Estimates for ideal, clean interfaces

ruthenium diarsenide (101) (Pnnm) with an InGaSb2(001) (P-4m2) [zincblende (100)] overlayer; estimated r2SCAN+rVV10; ideal work of separation: 1.6 J/m²
Pd2B(110) (Pnnm) with a Ti2GaN(0001) (P63/mmc) overlayer; estimated r2SCAN+rVV10; ideal work of separation: 4 J/m²
zirconium ditelluride (0001) (P-3m1) with a PtSn(10-10) (P63/mmc) overlayer; estimated r2SCAN+rVV10; ideal work of separation: 0.5 J/m²
P-3m1 Ni2In3(10-10) on Fm-3m Fe3Al(110); estimated r2SCAN+rVV10; ideal work of separation: 3 J/m²
TlErS2(0001) (R-3m) with a silicon(111) (Fd-3m) overlayer; estimated r2SCAN+rVV10; ideal work of separation: 0.7 J/m²
aluminum(110) (Fm-3m) with a molybdenum phosphide (10-10) (P-6m2) overlayer; estimated r2SCAN+rVV10; ideal work of separation: 2.1 J/m²
terbium vanadate (110) (I41/amd) with a xenon(100) (Fm-3m) overlayer; estimated r2SCAN+rVV10; ideal work of separation: 0.2 J/m²
Rb2Se3(110) (Cmc21) with a BaO2H2(001) (P21/c) overlayer; estimated r2SCAN+rVV10; ideal work of separation: 0.7 J/m²
Cmcm YGe(001) on P6/mmm BaAg5(11-21); estimated r2SCAN+rVV10; ideal work of separation: 1.6 J/m²
lanthanum oxytelluride (103) (I4/mmm) with a lead sulfide (110) (Fm-3m) overlayer; estimated r2SCAN+rVV10; ideal work of separation: 0.6 J/m²
P6/mmm YSi2(10-10) on Fm-3m NaCl(100); estimated r2SCAN+rVV10 (remark: this method failed a lab check: work of separation); ideal work of separation: 0.3 J/m²
Mo3Al2C(100) (P4132) with a zirconium nitride (100) (Fm-3m) overlayer; estimated r2SCAN+rVV10; ideal work of separation: 2.8 J/m²